Estimates for ideal, clean interfaces

P-62m TaN(11-20) on Pm-3m ScAl3(100) / ML-estimated r²SCAN+rVV10 / work of separation: 3.2 J m⁻²
La3TaO7(100) (Cmcm) grown on SrH2(100) (Pnma) / ML-estimated r²SCAN+rVV10 / work of separation: 0.96 J m⁻²
TiN(100) (Fm-3m) grown on LaPd3(111) (Pm-3m) / ML-estimated r²SCAN+rVV10 / work of separation: 1.69 J m⁻²
SrMg(110) (Pm-3m) grown on Pt(110) (Fm-3m) / ML-estimated r²SCAN+rVV10 / work of separation: 3.76 J m⁻²